Approximate values from a learned model for real and hypothetical materials (not calculations):

Calculations on Ba12Y12Zn3GaAg8 in Amm2, no. 38 with ML-r²SCAN yield an E_f of -0.15 eV atom⁻¹.